Surrogate-model predictions for materials that may not exist:

| crystal | space group | case | functional | remark | transition level above valence band (0/-1) [eV] |
|---|---|---|---|---|---|
| TmNaSe2 | P212121 | Pd on Tm's site | ML-r2SCAN with HSE06 band edges | further charges may be stable; 4f levels left out | 0.86 |
| CuGaO2 | R-3m | hydrogen interstitial (H_i) | ML-r2SCAN with HSE06 band edges | further charges may be stable | 2.22 |
| Ga2AsP | R3m | interstitial phosphorus (P_i) | ML-r2SCAN with HSE06 band edges | further charges may be stable | 0.89 |
| ZnGaON | Pca21 | Li on Zn's site | ML-r2SCAN with HSE06 band edges | further charges may be stable | 0.98 |